crystal  symmetry  method  Young's modulus (Y) [GPa]
triclinic LaAsS₄  #2  ML-r2SCAN+rVV10  30